Values estimated by a neural network

Zr₂CoNb₃ (space group Cmmm) by ML-r2SCAN -> rigidity modulus 37 GPa